# ML estimates (not calculations)

ML-r²SCAN+rVV10 gives GdTlS2 [Pccn, #56] (at T = 300 K) a LTC along the c-axis of 0.89 W/m·K. ML-r²SCAN gives Li2ThP2 [P-3m1, #164] (at T = 300 K) a LTC along the c-axis of 5.8 W/m·K. ML-r²SCAN predicts that In2AgAsS2 [I-4m2, #119] (at T = 300 K) has a LTC along the c-axis of 0.67 W/m·K. ML-r²SCAN predicts that CuBaF4 [I4/mcm, #140] (at T = 300 K) has a LTC along the c-axis of 1.94 W/m·K. ML-r²SCAN gives HfAg2Br6 [P-62m, #189] (at T = 300 K) a LTC along the c-axis of 0.50 W/m·K. ML-r²SCAN gives La6MnSn2S14 [P3] (at 300 K) a LTC along the c-axis of 1.70 W/m·K. ML-r²SCAN+rVV10 gives GaRa2AsO [P21/m, #11] (at T = 300 K) a LTC along the c-axis of 1.08 W/m·K. ML-r²SCAN+U predicts that SeVF4 [I41md] (at 300 K) has a LTC along the c-axis of 2.05 W/m·K.